Neural-network predictions for real and hypothetical materials (not simulated directly).

ML-r2SCAN run on hexagonal InS (space group P63/mmc) finished: electronic part of the relative permittivity at the r²SCAN level = 6.3
ML-r2SCAN run on triclinic Cu2Ga3Al3TeS9 (space group P1) finished: electronic part of the relative permittivity at the r²SCAN level = 6.0
ML-HSE06 run on orthorhombic Sr2CaFeO4F (space group Fmmm) finished: electronic part of the relative permittivity (εel) = 3.5
ML-HSE06 run on Ag3VSe4 (space group Pmn21) finished: electronic part of the relative permittivity (εel) = 9
ML-HSE06 run on trigonal KRhTeO6 (space group P312) finished: electronic part of the relative permittivity (εel) = 4.4
ML-r2SCAN run on orthorhombic LiSrIrH6 (space group Pmm2) finished: electronic part of the relative permittivity (εel) = 3.8
ML-r2SCAN run on orthorhombic Tb3CuSnSe7 (space group Amm2) finished: electronic part of the relative permittivity at the r²SCAN level = 8
ML-r2SCAN run on BaWSiN4 (space group P63) finished: electronic part of the relative permittivity at the r²SCAN level = 5.0
ML-HSE06 run on orthorhombic MgFeGe2O6 (space group C222) finished: electronic part of the relative permittivity (εel) = 3.3
ML-r2SCAN run on Ca2SbO4At (space group Pbcm) finished: electronic part of the relative permittivity (εel) = 4.1
ML-r2SCAN run on rhombohedral CdLa2HfO6 (space group R-3) finished: electronic part of the relative permittivity (εel) = 4.5
ML-HSE06 run on Ba2TaAl2HO8 (space group Fm-3m) finished: electronic part of the relative permittivity (εel) = 3.8